1. cesium cerium cadmium oxide Cs3Ce3CdO8 (R-3m, rhombohedral): ML-r2SCAN+rVV10 plasma frequency ωp 0.45 eV
2. Sb(0001) deposited on MgWO4(010): ML-r2SCAN+rVV10 with HSE06 band edges barrier height ΦBn 1.33 eV